Surrogate-model predictions

Formula	Space group	Case	Theory	Remark	Result
monoclinic HfO2	-	extra, interstitial nitrogen atom beside substitutional nitrogen on the oxygen sublattice	ML-predicted HSE06	-	equilibrium binding energy at mid-gap 0.93 eV
4H-SiC	P63mc	interstitial K next to Cl substituting for C	estimated HSE06	-	association energy for Cl_C(-1) + K_i(+1) → Cl_C–K_i(0) 1.13 eV
HfZrO4	Pc	single W atom replacing Hf in the first coordination shell of Re occupying one Hf site, an ordered alloy	ML-estimated HSE06	shallow levels aren't counted	+2/+1 level relative to the VBM 3.32 eV
wurtzite ZnO	-	P replacing an O atom paired with the Zn vacancy	estimated HSE06	-	complex binding energy for total charge +3 6 eV